Surrogate-model predictions

## zinc-blende GaAs, mobile interstitial Pd carrying total charge +2
surrogate r2SCAN results
energy barrier for diffusion (excluding formation): 0.66 eV

## 4H-SiC, P in interstitial configuration in the 0 charge state
ML-estimated r2SCAN results
rate-limiting migration barrier: 1.44 eV

## AlN, Ta interstitial with charge +1, wurtzite
ML-r2SCAN results
migration energy: 2.07 eV

## ZrO2, In(i)(+1), tetragonal
estimated r2SCAN results
rate-limiting migration barrier: 1.38 eV

## tetragonal SnO, migration of the vanadium interstitial, doubly positive
surrogate r2SCAN results
migration barrier: 1.05 eV

## Y3Al5O12 (Ia-3d), Sb_i^+1, garnet
ML-estimated HSE06 results
migration energy: 0.86 eV

## GeO2 (P3121), interstitial silver diffusion, α-quartz, charge +2
ML-HSE06 results
kinetic barrier to long-range diffusion: 0.24 eV

## ZrSiO4 (I41/amd), In migration by the interstitial mechanism, zircon-type, charge +1
estimated r2SCAN results
migration enthalpy: 0.19 eV

## Sc2O3, mobile interstitial Pt with charge +2, bixbyite
estimated HSE06 results
migration barrier: 1.86 eV